Machine-learned estimates follow: all values approximate what the named method would give, and none is a calculation or measurement. Some random noise has been added.

The entry for the first-neighbour pair formed by Ca substituting for W and a vacancy left by a missing S atom in WS₂ monolayer records the surrogate HSE06 binding energy (neutral pair relative to its separate neutral parts, positive if bound) as 1.33 eV.
[surrogate HSE06] The pair binding energy (neutral defects, positive = bound) for Zn at an interstitial site neighboring O-site C (Zn_{i}–C_{O}) in ceria (CeO2) is 2.63 eV.
Applied to Zn substituting for Mo paired with substitutional Te on the Se site at nearest-neighbour distance in MoSe₂ monolayer, surrogate HSE06 gives the defect binding energy (pair and separate parts all uncharged, positive means bound) as about 0.29 eV.
Based on surrogate HSE06, the pair binding energy (neutral defects, > 0 is attractive) for the Co-Cr pair (Co$_{i}$–Cr$_{i}$) in aluminum nitride (AlN) is estimated at 1.6 eV.
System: interstitial Hf next to interstitial Mo in zinc-blende GaP (F-43m); functional: surrogate HSE06; association energy for neutral pair from neutral constituents (positive = bound): about 1.2 eV.
